Formula; Method; Remark; Conduction-band offset ΔE_c (barrier for electrons) [eV]
a-Ho2O3/GaN insulator-semiconductor interface; ML-r2SCAN with hybrid band edges; "a learned potential made the glass; this method failed a lab check; 4f levels left out"; 1.2
a-Al2Sn2O7/4H-SiC insulator-semiconductor interface; ML-r2SCAN with hybrid band edges; "a learned potential made the glass; this method failed a lab check"; -1.2
a-Zr0.8Y0.2S1.9/GaN insulator-semiconductor interface; ML-r2SCAN with hybrid band edges; "a learned potential made the glass; this method failed a lab check"; 0.7
amorphous Zn0.6Y0.4O1.2 on 4H-SiC; ML-r2SCAN with hybrid band edges; "a learned potential made the glass; this method failed a lab check"; -1.1
a-LaPO4/4H-SiC insulator-semiconductor interface; ML-r2SCAN with hybrid band edges; "a learned potential made the glass; this method failed a lab check"; 2.7
a-BeSiO3/4H-SiC insulator-semiconductor interface; ML-r2SCAN with hybrid band edges; "a learned potential made the glass; this method failed a lab check"; 2.6
a-Ti0.8Si0.2O2/4H-SiC insulator-semiconductor interface; ML-r2SCAN with hybrid band edges; "a learned potential made the glass; this method failed a lab check"; 0.0
a-B0.9P0.1O1.6/4H-SiC insulator-semiconductor interface; ML-r2SCAN with hybrid band edges; "a learned potential made the glass; this method failed a lab check"; 4.0
a-Ta0.7P0.3O2.5/GaN insulator-semiconductor interface; ML-r2SCAN with hybrid band edges; "a learned potential made the glass; this method failed a lab check"; 1.6
amorphous Al2Mg2O5 on monolayer MoTe2; ML-r2SCAN with hybrid band edges; "a learned potential made the glass; this method failed a lab check"; 2.2
a-Sr0.6Be0.4O/4H-SiC insulator-semiconductor interface; ML-r2SCAN with hybrid band edges; "a learned potential made the glass; this method failed a lab check"; 0.0
amorphous Hf0.8P0.2O1.8N0.2 on GaN; ML-r2SCAN with hybrid band edges; "a learned potential made the glass; this method failed a lab check"; 2.2
amorphous Ti0.8Ga0.2O1.9 on monolayer MoS2; ML-r2SCAN with hybrid band edges; "a learned potential made the glass; this method failed a lab check"; 0.6
a-Be0.6B0.4O1.03N0.11/GaN insulator-semiconductor interface; ML-r2SCAN with hybrid band edges; "a learned potential made the glass; this method failed a lab check"; 3.7
amorphous Hf0.9Si0.1O1.45N0.36 on Si; ML-r2SCAN with hybrid band edges; "a learned potential made the glass; this method failed a lab check"; 1.3
a-GeO2/MoS2 monolayer insulator-semiconductor interface; ML-r2SCAN with hybrid band edges; "a learned potential made the glass; this method failed a lab check"; 0.8
amorphous B0.6Sm0.4O1.5 on InP; ML-r2SCAN with hybrid band edges; "a learned potential made the glass; this method failed a lab check; 4f levels left out"; 3.5
amorphous Al0.6Mg0.4O0.95N0.24 on 4H-SiC; ML-r2SCAN with hybrid band edges; "a learned potential made the glass; this method failed a lab check"; 0.3
a-Zr0.8Sm0.2O1.9/4H-SiC insulator-semiconductor interface; ML-r2SCAN with hybrid band edges; "a learned potential made the glass; this method failed a lab check; 4f levels left out"; 0.3
a-N0.9Ta0.1O2.5/MoTe2 monolayer insulator-semiconductor interface; ML-r2SCAN with hybrid band edges; "a learned potential made the glass; this method failed a lab check"; 0.8
a-Nb2Si2O9/Ge insulator-semiconductor interface; ML-r2SCAN with hybrid band edges; "a learned potential made the glass; this method failed a lab check"; 1.7
amorphous Ti0.6Zn0.4O1.37N0.15 on GaN; ML-r2SCAN with hybrid band edges; "a learned potential made the glass; this method failed a lab check"; 0.7
a-Ta0.7Si0.3O2.35/Si insulator-semiconductor interface; ML-r2SCAN with hybrid band edges; "a learned potential made the glass; this method failed a lab check"; 0.8
amorphous SrO on Ga2AsP; ML-r2SCAN with hybrid band edges; "a learned potential made the glass; this method failed a lab check"; 0.7
amorphous Tm0.5Ca0.5O0.76N0.33 on 4H-SiC; ML-r2SCAN with hybrid band edges; "a learned potential made the glass; this method failed a lab check; 4f levels left out"; -0.5
a-Y0.7Zn0.3O1.35/4H-SiC insulator-semiconductor interface; ML-r2SCAN with hybrid band edges; "a learned potential made the glass; this method failed a lab check"; -0.5
a-Gd0.7Ta0.3O1.8/InP insulator-semiconductor interface; ML-r2SCAN with hybrid band edges; "a learned potential made the glass; this method failed a lab check"; 2.5
a-Ti0.7Zr0.3O2/MoTe2 monolayer insulator-semiconductor interface; ML-r2SCAN with hybrid band edges; "a learned potential made the glass; this method failed a lab check"; 0.2
a-Hf0.8Zr0.2O1.22N0.52/GaAs insulator-semiconductor interface; ML-r2SCAN with hybrid band edges; "a learned potential made the glass; this method failed a lab check"; 1.3
a-Si0.9Y0.1O1.95/Ge insulator-semiconductor interface; ML-r2SCAN with hybrid band edges; "a learned potential made the glass; this method failed a lab check"; 4.3
amorphous Ga0.9Al0.1O1.09N0.27 on 4H-SiC; ML-r2SCAN with hybrid band edges; "a learned potential made the glass; this method failed a lab check"; -1.1
a-Y0.6Si0.4N1.13/WSe2 monolayer insulator-semiconductor interface; ML-r2SCAN with hybrid band edges; "a learned potential made the glass; this method failed a lab check"; 1.5